Estimates from a network trained on simulations (not calculations).

compound  symmetry  method  predicted band gap [eV]
orthorhombic Li$_{5}$InO$_{4}$  No. 59  an ML model of an optimally tuned hybrid with spin-orbit coupling  5.9
CsTl3Te8Cl12  Pm  ML-GW (G₀W₀@HSE06)  2.4
monoclinic Cs$_{2}$Sc$_{2}$PuS$_{6}$  No. 12  ML-HSE  1.9
C5H4N4O  P-1  ML-evGW0  5.2